Machine-learning estimates, not calculations

formula, method, remark, work of separation [J m-2]
hexagonal CuAlO2(10-10) on cubic PbTiO3(100), ML-predicted r2SCAN+rVV10, -, 0.99
TbAs(100) on KAuO2(010), ML-predicted r2SCAN+rVV10, this method failed a lab check: work of separation, 0.32
Ir(001)/MoO2(010) interface, ML-predicted r2SCAN+rVV10, "this method has passed no lab check, and failed one on pairs that react", 2.39
P3121 GeO2(01-11) on Pn-3m Ag2O(100), ML-predicted r2SCAN+rVV10, -, 1.6
LaH2(110) on SrSn(010), ML-predicted r2SCAN+rVV10, -, 0.7
PtTe2(0001) on K2PdCl6(111), ML-predicted r2SCAN+rVV10, this method failed a lab check: work of separation, 0.36
InGaSb2(001) [zincblende (100)] on HfSe2(0001), ML-predicted r2SCAN+rVV10, -, 0.31
Fm-3m Rh(111) on P63/mmc ZrNi3(0001), ML-predicted r2SCAN+rVV10, -, 5.22